Formula  Space group  System  Theory  Remark  Result
ZrO(PO2)2  Imm2  -  ML-r2SCAN+rVV10  -  predicted bandgap 2.17 eV
silicon arsenide  Pnnm  (100) slab  ML-r²SCAN  -  surface energy γ 0.08 J m-2
Na(110) deposited on LiGaO2(010)  -  -  ML-r2SCAN+rVV10  this method failed a lab check  reversible work per unit area to separate the interface into two free surfaces 0.95 J m-2
CsBaBi2O6  I-42m  -  ML-r2SCAN, from the Fermi surface  -  average Drude plasma frequency 3.41 eV
iridium sesquisulfide  Pbcn  vanadium-on-iridium substitution  ML-r2SCAN with HSE06 band edges  further charges may be stable  (+/0) level relative to the valence band maximum 0.26 eV
melt-quenched amorphous 31.6Ta2O5·61.8PbO·6.6TiO2  -  -  ML-r2SCAN with HSE06's shift  a learned potential made the glass; this method failed a lab check  predicted Tauc gap 3.91 eV
Sn(101)/PtSe2 monolayer  -  -  ML-r2SCAN+rVV10  -  energy per unit area to separate the interface into unrelaxed slabs 0.48 J m-2
BaAg2SnTe4  I222  (121) surface  an ML model of the study of adsorption in HSE06 (starting from r2SCAN's structures)  -  hybrid-DFT (HSE06) adsorption energy for *O 1.33 eV